Values estimated by a neural network for known or invented materials

| compound | symmetry | method | hole density-of-states effective mass [m_e] |
|---|---|---|---|
| Cr1 Ho1 Se3 | Pnma, orthorhombic | ML-r2SCAN+U | 0.8 |